{"formula": "Y8MgNbGa4Ru", "sg": "P4/mmm", "xc": "ML-r2SCAN", "DOS at the Fermi level [per eV per atom]": 0.556}